Estimated by a model fitted to DFT

Calculations on the nearest-neighbour configuration of Ni at an interstitial site and a single N interstitial in monoclinic HfO2 with ML-HSE06 yield an association energy for N_i(+2) + Ni_i(+2) → N_i–Ni_i(+4) of -0.64 eV.

Calculations on a Ca atom occupying a Zr site paired with an extra, interstitial O atom in HfZrO4 in Pc (an ordered alloy) with estimated HSE06 yield a binding energy (positive if they attract) (between neutral defects) of 1.4 eV.